At the ML-r2SCAN+rVV10 with HSE06 band edges level, 1L-PdSe2 in contact with Rh(110) (remark: this method failed a lab check) shows an electron barrier of 1.04 eV.
At the ML-r2SCAN level, tetragonal MnNiRh2 (P4/mmm) shows a predicted band gap of 0.00 eV.
At the ML-r2SCAN+rVV10 with HSE06 band edges level, orthorhombic IrSi(010) on a cubic ScN(100) substrate (remark: this method failed a lab check) shows an electron barrier of -0.07 eV.
According to ML-r2SCAN, the (015) facet of orthorhombic YZr3 (Immm) has a surface energy of 1.52 J/m2.
At the ML-r2SCAN+rVV10 level, monoclinic Cs2MgN4O4 (P2_1) shows a hole mass of 17.1 m_e.
According to ML-r2SCAN+rVV10, amorphous La52Al34Ta14 oxide (remark: a learned potential made the glass) has a density of 5.80 g/cm³.
At the ML-r2SCAN level, the B_P + P_B antisite pair in hexagonal boron monophosphide (P6_3mc) (charge: 0) shows an energy to exchange two nearby atoms of 2.67 eV.
At the ML-HSE06 on a learned potential's paths level, yttrium vacancy hopping in orthorhombic Y3SbO7 (Cmcm) (ion charge: 3, path: the easiest) shows a migration barrier of 2.48 eV.
At the ML-r2SCAN+rVV10 level, Si–Y–O glass (27.3 at.% Si, 7.3 at.% Y and 65.5 at.% O) (remark: a learned potential made the glass) shows a formation energy of -3.14 eV/atom.
At the ML-r2SCAN level, monoclinic YGaTeO6 (P2_1) (T = 300 K) shows an isotopically pure lattice thermal conductivity of 7.9 W/(m K).
According to ML-r2SCAN with HSE06's shift, amorphous Si62Na30P8 oxide (remark: a learned potential made the glass; this method failed a lab check) has a predicted Tauc gap of 6.28 eV.
According to ML-HSE06, orthorhombic V2SiSe4 (Pnma) has a predicted band gap of 1.98 eV.
At the ML-HSE06 + SOC level, an In0.25Al0.625Ga0.125Sb/In0.25Al0.75As0.1875Sb0.8125 heterostructure, strained to InAs (001) (remark: this method failed a lab check) shows a hole barrier from the first layer into the second of 0.20 eV.
At the ML-r2SCAN level, the (0001) facet of trigonal ScC3Bi4 (P3m1) shows a surface energy of 0.06 J/m2.
At the ML-r2SCAN level, Ta–Bi–O glass (24.5 at.% Ta, 5.7 at.% Bi and 69.8 at.% O) (remark: a learned potential made the glass) shows a static dielectric constant of 21.4.
According to ML-r2SCAN+rVV10 with HSE06 band edges, the monoclinic ZnV2O6(201)/cubic AlP(110) heterointerface has a valence offset (film less substrate) of -2.16 eV.
According to ML-HSE06 + SOC, an InGaAs (In content 43.75%)/AlGaAs (Al content 31.25%) heterostructure, strained to InP (001) (remark: this method failed a lab check) has an electron barrier from the first layer into the second of 0.47 eV.
According to ML-r2SCAN with hybrid band edges, a P0.7Sc0.3O2.2/GaN stack (remark: a learned potential made the glass; this method failed a lab check) has an electron barrier of 4.17 eV.
According to ML-r2SCAN+rVV10, the (001) facet of tetragonal Ca7As3O2 (I4/mmm) has a work function of 2.84 eV.
At the ML-r2SCAN level, a NbB2/α-Ga2O3(0001) Schottky contact shows an interface energy of 0.44 J/m².
At the ML-r2SCAN level, Rb2NaHfOF5 (F-43m) shows a hole mass of 7.8 m_e.
At the ML-r2SCAN level, monoclinic NaBiO2 (C2/c) (remark: without LO-TO splitting) shows a highest zone-center phonon of 501 cm-1.
At the ML-r2SCAN+rVV10 level, 1L-BiOCl in contact with CoSi2(110) shows a unrelaxed work of separation of 0.27 J/m².
According to ML-r2SCAN+rVV10 with HSE06 band edges, the cubic ZrO2(111)/trigonal MgBr2(0001) heterointerface has a valence offset (film less substrate) of 0.18 eV.
According to ML-r2SCAN, a dilute Si impurity in hexagonal metallic silver (P6_3/mmc) has a heat of solution from its element of 0.79 eV.
At the ML-r2SCAN level, tetragonal RaK2S2 (I4_1/amd) shows a bulk modulus of 25.1 GPa.
According to ML-r2SCAN, Hf–Al–O–N glass (29.2 at.% Hf, 10.8 at.% Al, 30.6 at.% O and 29.4 at.% N) (remark: a learned potential made the glass) has a static dielectric constant of 20.9.
According to ML-r2SCAN+rVV10, rhombohedral Bi2Te2Se(0001) on a cubic LaNi2(100) substrate (remark: this method failed a lab check) has a work of separation of 1.76 J/m².
According to ML-r2SCAN+rVV10, 1L-BiOI in contact with PdTe2 has a unrelaxed work of separation of 0.23 J/m².
At the ML-r2SCAN+rVV10 level, monoclinic Ca4SbAsBr2 (P2/m) shows a formation energy of -1.72 eV/atom.
At the ML-r2SCAN level, amorphous La59Al41 oxynitride with 22% N (remark: a learned potential made the glass) shows a static dielectric constant of 20.8.
At the ML-PBEsol+U level, rhombohedral NiZrO3 (R-3) (remark: without LO-TO splitting) shows a highest zone-center phonon of 664 cm-1.